# A fitted model's guesses for possibly hypothetical materials (not simulated directly)

ML-r²SCAN gives triclinic Al1 Cd2 Cu2 F12 in P-1 an effective mass (holes) of 11.7 m_0. ML-r²SCAN+rVV10 gives orthorhombic Ca1 S3 Te1 in P212121 an effective mass (holes) of 0.84 m_0. ML-r²SCAN predicts that monoclinic Ga3 O7 V1 in C2 has an effective mass (holes) of 3.5 m_0. ML-r²SCAN+rVV10 predicts that monoclinic H13 O5 Se5 Te9 in P21 has an effective mass (holes) of 2.38 m_0. ML-r²SCAN+rVV10 predicts that cubic Cl6 Pb1 Rb2 in Fm-3m has an effective mass (holes) of 2.04 m_0. ML-r²SCAN+rVV10 gives Ba3Ge4Te in I4/mcm an effective mass (holes) of 0.57 m_0. ML-r²SCAN+rVV10 predicts that monoclinic C2 Cl1 F12 K2 N1 O8 P2 in P21/m has an effective mass (holes) of 27.6 m_0. ML-r²SCAN predicts that monoclinic Ba6 O5 Pd1 in C2/m has an effective mass (holes) of 1.02 m_0.